Q: What does ML-r²SCAN+rVV10 give for the RuO2 (100) (P42/mnm)/Cu3NbS4 (100) (P-43m) interface (remark: this method failed a lab check)?
A: The work of separation is 0.74 J/m².

Q: What does ML-r²SCAN+rVV10 give for the Li (110) (Im-3m)/CaO (100) (Fm-3m) interface (remark: this method failed a lab check)?
A: The work of separation is 0.69 J/m².

Task: estimate the ML-r²SCAN+rVV10 result for Pm-3m KMgF3(100) on P63/mmc Zr3Al3C5(0001) (remark: this method failed a lab check).
Answer: work of separation 1.27 J/m²

Q: What does ML-r²SCAN+rVV10 give for the MoTe2 (0001) (P63/mmc)/MoSe2 (0001) (P63/mmc) interface (remark: this method failed a lab check)?
A: The work of separation is 0.33 J/m².

Q: What does ML-r²SCAN+rVV10 give for the PbTe (100) (Fm-3m)/Bi2MoO6 (100) (Pca21) interface (remark: this method failed a lab check)?
A: The work of separation is 0.49 J/m².

Q: What does ML-r²SCAN+rVV10 give for the HfSe3 (001) (P21/m)/CdZnTe2 (100) (P-4m2) [zincblende (110)] interface, fit 2 (remark: this method failed a lab check)?
A: The work of separation is 0.20 J/m².

Task: estimate the ML-r²SCAN+rVV10 result for P63/mmc Ru(10-10) on P63/mmc WB2(10-12) (remark: this method failed a lab check).
Answer: work of separation 4.92 J/m²

Task: estimate the ML-r²SCAN+rVV10 result for the RbLuSe2 (10-14) (R-3m)/TbAs (100) (Fm-3m) interface (remark: this method failed a lab check).
Answer: work of separation 0.83 J/m²

Task: estimate the ML-r²SCAN+rVV10 result for the SrO (100) (Fm-3m)/Fe3Al (100) (Fm-3m) interface (remark: this method failed a lab check).
Answer: work of separation 1.33 J/m²

Task: estimate the ML-r²SCAN+rVV10 result for the BaSiO3 (001) (P212121)/GaAs (111)A (F-43m) interface, fit 2 (remark: this method failed a lab check).
Answer: work of separation 0.81 J/m²

Q: What does ML-r²SCAN+rVV10 give for Pm-3m TmAu(100) on I41/amd YVO4(100) (remark: this method failed a lab check)?
A: The work of separation is 2.53 J/m².

Task: estimate the ML-r²SCAN+rVV10 result for the Cu2CdSiTe4 (110) (I-42m)/W (110) (Im-3m) interface (remark: this method failed a lab check).
Answer: work of separation 2.31 J/m²

Q: What does ML-r²SCAN+rVV10 give for the SrMg2As2 (0001) (P-3m1)/MgV2O6 (001) (C2/m) interface (remark: this method failed a lab check)?
A: The work of separation is 0.89 J/m².

Task: estimate the ML-r²SCAN+rVV10 result for the GaN (10-10) (P63mc)/K3OI (100) (Pm-3m) interface (remark: this method failed a lab check).
Answer: work of separation 1.65 J/m²

Task: estimate the ML-r²SCAN+rVV10 result for the MoB (001) (I41/amd)/TeO (001) (P4/nmm) interface (remark: this method failed a lab check).
Answer: work of separation 1.16 J/m²

Q: What does ML-r²SCAN+rVV10 give for P63mc CdSe(11-20) on P63mc CdS(11-20), fit 2 (remark: this method failed a lab check)?
A: The work of separation is 0.58 J/m².